Neural-network predictions for materials that may not exist.

Zn-Ga-Al compound Zn2GaAl2 (#12)
functional: ML-r²SCAN
K_0: 78 GPa

BaMg8Ag2Au2 (P4/mmm), (110) surface
functional: ML-r²SCAN
specific surface energy: 0.8 J m⁻²

Ti-Au compound Ti5Au6 (#71), (011) face
functional: ML-r²SCAN
work function Φ: 4.2 eV

Al0.36La0.35Si0.29Ox glass
functional: ML-r2SCAN with HSE06's shift
remark: a learned potential made the glass; this method failed a lab check
predicted optical band gap E_g from the Tauc plot: 6.3 eV

Na2GaAlO4 (I-4)
functional: ML-r²SCAN
shear modulus G: 37 GPa

LiZr2P3 (lithium zirconium phosphide) (#115), (110) face
functional: ML-r2SCAN+rVV10
work function Φ: 4.3 eV

Te0.56Se0.28Ge0.16 glass
functional: ML-r2SCAN+rVV10
remark: a learned potential made the glass
gravimetric density: 5.1 g/cm3

Ta-Rh-Al compound TaRhAl2 (#225)
functional: ML-GGA-PBEsol
room-temperature resistivity: 25 μΩ cm